These calculated values have been blurred a little, so none is exact

compound	space group	case	method	remark	result
hexagonal GaN	-	C_N–H_i	approximate hybrid DFT (HSE06)	-	Eb (C_N^-1 + H_i^+1 -> (C_N-H_i)^0, positive = bound) 1.86 eV
m-HfO2	-	C_O–Zr_Hf	approximate hybrid DFT (HSE06)	-	E(+4/+3) - E_VBM 2.81 eV
monoclinic O2Zr	-	C_O–Si_Zr	approximate hybrid DFT (HSE06)	the host may rearrange around C_O(+4)	Eb (C_O^+4 + Si_Zr^0 -> (C_O-Si_Zr)^+4, positive = bound) 2.73 eV
α-OSn	-	In_Sn–V_O	approximate hybrid DFT (HSE06)	-	Eb (In_Sn^-1 + V_O^0 -> (In_Sn-V_O)^-1, positive = bound) 0.12 eV
cubic In2O3	-	Mo_In–H_i	approximate hybrid DFT (HSE06)	-	Eb (Mo_In^+1 + H_i^+1 -> (Mo_In-H_i)^+2, positive = bound) 0.34 eV
diamond cubic Si	-	Pt_Si–H_i	approximate hybrid DFT (HSE06)	-	Eb (Pt_Si^0 + H_i^+1 -> (Pt_Si-H_i)^+1, positive = bound) 0.88 eV
corundum Al2O3	-	diffusion of interstitial vanadium, q=+2, unpaired electrons: 3	approximate DFT (r2SCAN)	-	migration energy (Em) parallel to [0 0 1] 4.15 eV
zincblende SZn	-	diffusion of interstitial Mg, q=+2	approximate hybrid DFT (HSE06)	-	migration barrier in all three dimensions 0.55 eV
2H-AlN	-	O_N–Ti_Al	approximate hybrid DFT (HSE06)	-	E(+1/0) - E_VBM 4.53 eV
hexagonal La2O3	-	vacancy-assisted diffusion of substitutional Al on La sites, q=-3	approximate DFT (r2SCAN)	The lowest form's or the saddle's largest moves, in the smaller cell and then in HSE06, add up to over 0.8 Å, so HSE06's value is less sure	migration barrier in the (0 0 1) plane 1.13 eV
InGaZnO4	P2/m	vacancy of O next to a vacancy of O, an ordered alloy	approximate hybrid DFT (HSE06)	-	Eb (V_O^0 + V_O^0 -> (V_O-V_O)^0, positive = bound) -0.12 eV
tetragonal O3SrTi	-	diffusion of interstitial Sb, q=+3	approximate DFT (r2SCAN)	At the highest saddle the closed shell isn't the lowest electronic state	migration barrier in all three dimensions 2.38 eV
monoclinic Ga2O3	-	Be_Ga–Si_Ga	approximate hybrid DFT (HSE06)	-	Eb (Be_Ga^-1 + Si_Ga^+1 -> (Be_Ga-Si_Ga)^0, positive = bound) -0.27 eV
2H-Se2W	-	Nb_W–P_Se	approximate hybrid DFT (HSE06)	-	Eb (Nb_W^-1 + P_Se^-1 -> (Nb_W-P_Se)^-2, positive = bound) -1.07 eV
ZrSiO4	I41/amd	N migration by the interstitial mechanism, zircon-type, charge +3	approximate DFT (r2SCAN)	-	migration barrier in all three dimensions 2.72 eV
rutile O2Sn	P4_2/mnm, tetragonal	Ga_Sn–In_Sn	approximate hybrid DFT (HSE06)	-	Eb (Ga_Sn^0 + In_Sn^-1 -> (Ga_Sn-In_Sn)^-1, positive = bound) 0.52 eV
4H-CSi	-	Mg_Si–F_i	approximate hybrid DFT (HSE06)	-	Eb (neutral defects, positive = bound) 3.35 eV
rhombohedral AlLaO3	-	V_La–H_i	approximate hybrid DFT (HSE06)	the host may rearrange around v_La–H_i(+2); a lower state of v_La–H_i(+2) may be missing; the host may rearrange around v_La–H_i(+1)	E(+2/+1) - E_VBM 0.25 eV
2H-MoS2	-	N_S–Nb_Mo	approximate hybrid DFT (HSE06)	-	Eb (Fermi energy at mid-gap, positive = bound) -0.4 eV
ZnTe (zinc telluride)	F-43m, cubic	V_Zn–V_Zn	approximate hybrid DFT (HSE06)	v_Zn–v_Zn can rearrange into a lower defect	Eb (V_Zn^-2 + V_Zn^-1 -> (V_Zn-V_Zn)^-3, positive = bound) 0.13 eV
HfSiO4	I41/amd	Pt migration by the interstitial mechanism, zircon-type, charge 0	approximate hybrid DFT (HSE06)	-	migration energy (Em) parallel to [0 0 1] 0.72 eV
zinc-blende CdTe	F-43m	As on Te's site next to P on Te's site	approximate hybrid DFT (HSE06)	a lower state of As_Te–P_Te(+1) may be missing	E(+2/+1) - E_VBM 0.51 eV
α-quartz GeO2	P3_121, trigonal	Al_Ge–F_O	approximate hybrid DFT (HSE06)	-	E(+1/0) - E_VBM 0.65 eV
zincblende BN	-	diffusion of interstitial Ag, q=0, unpaired electrons: 1	approximate DFT (r2SCAN)	-	migration barrier in all three dimensions 2.44 eV